Neural-network predictions for real and hypothetical materials:

Y0.58Te0.3Bi0.12O1.65 glass; ML-DFT (r2SCAN) (remark: a learned potential made the glass); static relative permittivity: 18
Pt host with Tc solute at T = 500 K; ML-DFT (r2SCAN); GB segregation free energy: 0.0 eV
YNbO4 (C2), Y self-interstitial, optimal growth conditions for forming the defect; ML-r²SCAN with HSE06 band edges (remark: further charges may be stable); midgap formation energy: 2.0 eV
ordered Zn0.75Cd0.125Hg0.125Se (P-43m), antisite Se on the Hg sublattice; ML-r²SCAN with HSE06 band edges (remark: further charges may be stable); (+1/0) level relative to the valence band maximum: 0.4 eV
Ca3VN3 (P212121), neutral Ca vacancy, Ca-rich conditions; ML-DFT (r2SCAN); energy of formation: 2.7 eV
Ba4Ta2O9 (P-3c1); ML-r²SCAN, quasi-harmonic to first order; αV/3 at 300 K (r2SCAN): 9 ×10⁻⁶ K⁻¹
BePd/CdZnTe2 (001) stack; ML-r²SCAN with HSE06 band edges (remark: this method failed a lab check); n-type Schottky barrier height: 0.7 eV
Au (111)/Ni2B (112) (CuAl2 structure) stack; ML-r²SCAN+rVV10 (remark: this method failed a lab check); work of interfacial separation per unit area: 2.9 J/m^2
C9H10N4O2 (P63/m); ML-r²SCAN+rVV10; E_form: -0.1 eV/atom
Ca6Zn2In (Immm); ML-DFT (r2SCAN); plasma frequency: 2.3 eV
W0.58Lu0.28La0.14O2.37 glass; ML-r²SCAN+rVV10 (remark: a learned potential made the glass); volumetric mass density: 6.6 g/cm3
Zr2AsN (P63/mmc), neutral As vacancy, As-rich; ML-DFT (r2SCAN); energy of formation: 3.4 eV